monoclinic Bi<sub>2</sub>CdO<sub>4</sub>(10-1) in C2/c, No. 15, from the bulk band edges | ML-HSE06 | E<sub>vac</sub> − E<sub>VBM</sub> 5.96 eV
triclinic CdAg<sub>5</sub>Cl<sub>12</sub> in P-1, No. 2 | ML-r2SCAN+rVV10 | effective hole mass 9.2 mₑ
monoclinic Os<sub>2</sub>CrBa<sub>3</sub>O<sub>9</sub> in P2<sub>1</sub>/m, No. 11, temperature: 300 K | ML-r2SCAN+U | k<sub>L</sub> (no isotope scattering) 4.0 W/m-K
tetragonal Ag<sub>3</sub>TeS<sub>4</sub>(112) in I-42m, No. 121 | ML-r²SCAN | specific surface energy 0.19 J/m2